Estimates for ideal, clean interfaces

P4/mmm FePt(001) on P6/mmm AlB2(10-11) by surrogate r2SCAN+rVV10 -> W_sep 5 J m-2